Predictions of a model fitted to DFT for real and hypothetical materials:

ML-DFT-r2SCAN run on AgAlCd₂Se₄ (I4̄2m) finished: ε_∞ (r2SCAN) = 6.31
ML-DFT-r2SCAN run on FeIrMnSi (P6̄2m) finished: plasma energy ħω_p = 3.09 eV
ML-r2SCAN with HSE06's shift run on amorphous Si-Ba-Hf-O (cation ratio Si:Ba:Hf = 56:28:16) (remark: a learned potential made the glass; this method failed a lab check) finished: estimated optical band gap (Tauc) = 6.19 eV
ML-r2SCAN with HSE06's shift run on amorphous Si62Hf30Pb8 oxide (remark: a learned potential made the glass; this method failed a lab check) finished: estimated optical band gap (Tauc) = 5.53 eV
ML-DFT-r2SCAN run on WC/SiGe(110) interface finished: areal energy density of the interface = 2.44 J/m2
ML-HSE06 + spin-orbit coupling run on InₓAl₁₋ₓN (x = 0.125)/AlₓGa₁₋ₓN (x = 0.0625) heterojunction, coherently strained to (0001)-oriented AlN (remark: this method failed a lab check) finished: valence band discontinuity ΔE_v (positive if higher in the first layer) = -0.47 eV
ML-r2SCAN with HSE06's shift run on amorphous Sn₃₂.₅La₃.₆O₅₁.₁N₁₂.₈ (remark: a learned potential made the glass; this method failed a lab check) finished: estimated optical band gap (Tauc) = 2.27 eV
ML-r2SCAN+rVV10 with HSE06 band edges run on cubic CsHgF₃(100)/orthorhombic BiInO₃(110) interface, fit 3 finished: valence band discontinuity ΔE_v (positive if higher in the film) = -0.86 eV
ML-r2SCAN+rVV10 run on Cr(110)/Sr-ended SrZrO₃(010) stack (remark: this method failed a lab check) finished: W_sep = 1.20 J/m2
ML-DFT-r2SCAN run on BaMnO₃ (P1), at 300 K finished: isotope-pure lattice thermal conductivity (LTC) = 5.4 W/(m K)
ML-DFT-r2SCAN run on Bi₂INdO₄ (P4/mmm) finished: formation energy per atom = -2.07 eV per atom
ML-r2SCAN+rVV10 run on Br₇Na₃Rb₂S₂ (P3̄m1) finished: electron effective mass m* = 0.94 m₀